Cd₂TeSe (I4/mmm)
functional: ML-r2SCAN+rVV10
predicted E_gap: 0.33 eV

Ti₂N₂O (Cmc2₁), O vacancy
functional: ML-PBE0
remark: further charges may be stable
acceptor ionization energy (-1/0): 2.37 eV

(21̄0)-oriented MgMn₂(PO₄)₂ surface (P1̄)
functional: ML-RPBE
ΔE_H (RPBE): 1.07 eV

Y₂Mg₂NiH₆ (I4̄)
functional: ML-DFT (r2SCAN)
valence-band hole effective mass: 1.33 m0